According to ML-r²SCAN+U, a neutral O vacancy in MnCrO3 (Cc) (O-rich) has a ΔE<sub>f</sub> of 4.01 eV.
According to ML-r²SCAN, GaRbBr<sub>3</sub> (#14) has a r2SCAN high-frequency relative permittivity of 3.06.
At the ML model of a dielectric-dependent hybrid + spin-orbit coupling level, the junction between β-AlLuO<sub>3</sub> and β-Al<sub>1.25</sub>In<sub>0.5</sub>Ga<sub>0.25</sub>O<sub>3</sub> on β-Ga<sub>2</sub>O<sub>3</sub>(010) (remark: this method failed a lab check) shows a conduction-band edge of β-Al<sub>1.25</sub>In<sub>0.5</sub>Ga<sub>0.25</sub>O<sub>3</sub> above that of β-AlLuO<sub>3</sub> of -1.77 eV.
According to ML-HSE, the (110) surface of HoO<sub>2</sub> (#15) (from the bulk band edges) (remark: 4f levels left out) has a VBM depth below vacuum of 6.11 eV.